Output of a DFT surrogate for possibly hypothetical materials.

ML-HSE06 predicts that a Ti atom occupying a Sb lattice site in ScPdSb (F-43m, no. 216) (remark: further charges may be stable) has a charge-state transition level (0/-) referenced to the VBM of 0.11 eV.
ML-DD-RSH-CAM predicts that Si vacancy in Ru3In2Si3 (P-1) (remark: further charges may be stable) has a charge-state transition level (0/-) referenced to the VBM of 0.00 eV.
ML-r²SCAN with HSE06 band edges gives a Te atom occupying a N lattice site in CaSiN2 (Pbca, no. 61) (remark: further charges may be stable) a charge-state transition level (0/-) referenced to the VBM of 3.50 eV.
ML-r²SCAN+rVV10 with HSE06 band edges gives an As atom occupying a S lattice site in ordered MgSe0.75S0.25 (Pmn2_1, no. 31) (remark: further charges may be stable) a charge-state transition level (0/-) referenced to the VBM of 1.74 eV.
ML-r²SCAN with HSE06 band edges gives Ga on the P site in Cd2Ga3P3Se2 (C2, no. 5) (remark: further charges may be stable) a charge-state transition level (0/-) referenced to the VBM of 0.86 eV.
ML-r²SCAN with HSE06 band edges gives a Li vacancy in high-temperature clinopyroxene LiCrSi2O6 (remark: further charges may be stable) a charge-state transition level (0/-) referenced to the VBM of 1.36 eV.
ML-r²SCAN with HSE06 band edges gives In on the Ge site in In2Ge2O7 (C2/m, no. 12) (remark: further charges may be stable) a charge-state transition level (0/-) referenced to the VBM of 1.43 eV.
ML-r²SCAN+rVV10 with HSE06 band edges gives a C atom occupying a P lattice site in GeP2 (Pbam, no. 55) (remark: further charges may be stable) a charge-state transition level (0/-) referenced to the VBM of 0.68 eV.
ML-HSE06 gives a C atom occupying a P lattice site in CuAl3P2Se2 (P-4m2, no. 115) (remark: further charges may be stable) a charge-state transition level (0/-) referenced to the VBM of 0.11 eV.
ML-HSE06 predicts that a Co atom occupying a Hf lattice site in KHfF5 (Cmce, no. 64) (remark: further charges may be stable) has a charge-state transition level (0/-) referenced to the VBM of 2.42 eV.
ML-r²SCAN with HSE06 band edges gives K on the Tl site in K2Tl3NpO6 (C2/m, no. 12) (remark: further charges may be stable) a charge-state transition level (0/-) referenced to the VBM of 1.89 eV.
ML-r²SCAN with HSE06 band edges gives Au on B's site in KBH4 (P42/nmc) (remark: further charges may be stable) a charge-state transition level (0/-) referenced to the VBM of 5.18 eV.
ML-DD-RSH-CAM gives a C atom occupying an O lattice site in BaZn(BO3)F (P-6, no. 174) (remark: further charges may be stable) a charge-state transition level (0/-) referenced to the VBM of 5.11 eV.
ML-HSE06 gives an In atom occupying a Pb lattice site in Fe4PbO7 (Pmn2_1, no. 31) (remark: further charges may be stable) a charge-state transition level (0/-) referenced to the VBM of 2.27 eV.
ML-HSE06 gives a Si atom occupying an As lattice site in As2S3 (P2_1/c, no. 14) (remark: further charges may be stable) a charge-state transition level (0/-) referenced to the VBM of 1.53 eV.
ML-HSE06 gives a Sn atom occupying an As lattice site in FeSi4As4 (P1, no. 1) (remark: further charges may be stable) a charge-state transition level (0/-) referenced to the VBM of 0.94 eV.
ML-r²SCAN+rVV10 with HSE06 band edges predicts that Ru on In's site in In5As3S3 (Pmm2) (remark: further charges may be stable) has a charge-state transition level (0/-) referenced to the VBM of 0.94 eV.
ML-r²SCAN with HSE06 band edges predicts that a Cs vacancy in Cs10Ge4MoS16 (Pca2_1, no. 29) (remark: further charges may be stable) has a charge-state transition level (0/-) referenced to the VBM of 0.94 eV.
ML-r²SCAN+rVV10 with HSE06 band edges predicts that V on Cu's site in CuGaTe2 (I-42d) (remark: further charges may be stable) has a charge-state transition level (0/-) referenced to the VBM of 1.26 eV.
ML-HSE06 gives Bi on In's site in K2Al5In3Ag6Te16 (I-4) (remark: further charges may be stable) a charge-state transition level (0/-) referenced to the VBM of 1.38 eV.
ML-HSE06 gives N on O's site in KLiMoO4 (Cc) (remark: further charges may be stable) a charge-state transition level (0/-) referenced to the VBM of 2.96 eV.
ML-HSE06 predicts that an Al atom occupying a Ge lattice site in Na4GeO4 (P-1, no. 2) (remark: further charges may be stable) has a charge-state transition level (0/-) referenced to the VBM of 1.72 eV.
ML-HSE06 gives F on Sb's site in GaAlSb2 (I-42d) (remark: further charges may be stable) a charge-state transition level (0/-) referenced to the VBM of 0.82 eV.
ML-HSE06 gives a Cl atom occupying an O lattice site in BiSnTaO6 (P-31c, no. 163) (remark: further charges may be stable) a charge-state transition level (0/-) referenced to the VBM of 2.97 eV.
ML-HSE06 predicts that an As vacancy in Sr3Al2As4 (C2/c, no. 15) (remark: further charges may be stable) has a charge-state transition level (0/-) referenced to the VBM of 1.37 eV.
ML-r²SCAN+rVV10 with HSE06 band edges predicts that a Nd atom occupying a Zn lattice site in ZnBeTe2 (Pmn2_1, no. 31) (remark: further charges may be stable; 4f levels left out) has a charge-state transition level (0/-) referenced to the VBM of 1.93 eV.
ML-HSE06 gives C on Te's site in Cd3TeS2 (Fdd2) (remark: further charges may be stable) a charge-state transition level (0/-) referenced to the VBM of 0.79 eV.
ML-DD-RSH-CAM gives a Te vacancy in Mg2TeO (Cm, no. 8) (remark: further charges may be stable) a charge-state transition level (0/-) referenced to the VBM of 3.03 eV.
ML-HSE06 gives a Mg atom occupying a Sc lattice site in Cu3GaSc2Se6 (C2, no. 5) (remark: further charges may be stable) a charge-state transition level (0/-) referenced to the VBM of 0.03 eV.
ML-DD-RSH-CAM predicts that a Te vacancy in NbV2Bi6Te12 (Cm, no. 8) (remark: further charges may be stable) has a charge-state transition level (0/-) referenced to the VBM of 0.58 eV.
ML-r²SCAN+rVV10 with HSE06 band edges gives a Se atom occupying a Cl lattice site in Rb2PtCl6 (Fm-3m, no. 225) (remark: further charges may be stable) a charge-state transition level (0/-) referenced to the VBM of 2.91 eV.
ML-HSE06 gives a Sn atom occupying an In lattice site in InVO4 (Cmcm, no. 63) (remark: further charges may be stable) a charge-state transition level (0/-) referenced to the VBM of 4.14 eV.